Formula; Symmetry; Case; Method; Site-exchange energy for two neighboring atoms [eV]
orthorhombic Zn3Sn2; Cmcm, orthorhombic; Sn/Zn site exchange, charge: 0; ML-DFT-r2SCAN; 0.6
monoclinic Y3RuSb6; P21, monoclinic; Ru/Y site exchange, charge: 0; ML-DFT-r2SCAN; 3.3
tetragonal LaPdAl3; I4mm, tetragonal; Al/Pd site exchange, charge: 0; ML-DFT-r2SCAN; 0.2
cubic Rh2MnMg; Fm-3m, cubic; Rh/Mn site exchange, charge: 0; ML-DFT-r2SCAN; 0.8
monoclinic ZnCd3Hg2S6; Pm, monoclinic; Hg/Cd site exchange, charge: 0; ML-DFT-r2SCAN; -0.1
cubic ScTi3C4; Pm-3m, cubic; Sc/Ti site exchange, charge: 0; ML-DFT-r2SCAN; -0.1
rhombohedral ordered Ga0.25Al1.75O3; R-3, rhombohedral; Al/Ga site exchange, charge: 0; ML-DFT-r2SCAN; -0.1
La2AuSb4Si3; P-4m2; Si and Sb on each other's sites, charge: 0; ML-DFT-r2SCAN; 0.4
AgZrO3; Pnma; Ag and Zr on each other's sites, charge: 0; ML-DFT-r2SCAN; 1.4
tetragonal Zr2Cu2Fe; P42/mnm, tetragonal; Cu/Fe site exchange, charge: 0; ML-DFT-r2SCAN; 0.3
rhombohedral Ga3ScO6; R-3, rhombohedral; Ga/Sc site exchange, charge: 0; ML-DFT-r2SCAN; 0.0
orthorhombic ordered Cd0.2Zn0.8O; Pca21, orthorhombic; Cd/Zn site exchange, charge: 0; ML-DFT-r2SCAN; 0.0
orthorhombic IrRuB; Pmma, orthorhombic; Ir/Ru site exchange, charge: 0; ML-DFT-r2SCAN; 0.1
monoclinic Pr2Ti3O9; C2, monoclinic; Pr/Ti site exchange, charge: 0; ML-DFT-r2SCAN; 3.3
tetragonal SrCu2Pb2; I4/mmm, tetragonal; Cu/Pb site exchange, charge: 0; ML-DFT-r2SCAN; 1.1
orthorhombic VSe5; Cmcm, orthorhombic; Se/V site exchange, charge: 0; ML-r²SCAN+rVV10; 2.1